Within an ML model of a dielectric-dependent hybrid with spin–orbit coupling, the Ca0.5Pb0.5Zr0.5Ge0.5O3/LaxY1−xScO3 (x = 0.5) heterojunction on SrSnO3(001) (remark: this method failed a lab check) is found to have a valence band offset E_v(Ca0.5Pb0.5Zr0.5Ge0.5O3) − E_v(La0.5Y0.5ScO3) of 0.94 eV.
Within ML-r²SCAN+rVV10 with HSE06 band edges, a W atom occupying a Ta lattice site in silver tantalum sulfide (Ag3TaS4) (space group P-43m, cubic) (remark: further charges may be stable) is found to have a (+/0) CTL above the VBM of 1.23 eV.
the Ga(100) [Cmce]/Na2PtO2(011) [Immm] interface was studied in ML-r²SCAN+rVV10 with HSE06 band edges (remark: this method failed a lab check), where its n-SBH equals 1.91 eV.
Sc6Ti3C2O7 (space group P-3m1, trigonal) was studied in ML-r²SCAN, where its formation enthalpy equals -2.65 eV atom⁻¹.
A (110)-oriented surface of RhAl (rhodium aluminide) (space group Cmc21, orthorhombic) was studied in ML-r²SCAN, where its WF equals 4.62 eV.
Within ML-r²SCAN, barium zirconium oxide (BaZr2O5) (space group Cmmm, orthorhombic) (remark: without LO-TO splitting) is found to have a highest-frequency Γ mode without LO–TO splitting of 790 1/cm.
Pd(111)/HfSiO4(100) (zircon type) was studied in ML-r²SCAN+rVV10 with HSE06 band edges, where its n-SBH equals 3.30 eV.
The (01-12) surface of Ti2UO2N (space group P3121) was studied in ML-r²SCAN, where its WF equals 2.84 eV.
Within ML-r²SCAN, RuIrGa2 intermetallic (space group Fm-3m, cubic) is found to have a K_0 of 244 GPa.
BaTe2(101) [I4/mcm] on top of SrSiO3(11-1) [C2/c] was studied in ML-r²SCAN+rVV10 (remark: this method failed a lab check), where its separation work equals 0.75 J/m2.
Within ML-r²SCAN+U, Ba3Co2O5Cl2 (space group Imm2) is found to have a formation enthalpy of -2.30 eV atom⁻¹.
Interstitial W in WO3 (space group P21/c) (in the growth that favours it most) was studied in ML-r²SCAN with HSE06 band edges (remark: further charges may be stable), where its formation energy (E_F = E_g/2) equals -2.72 eV.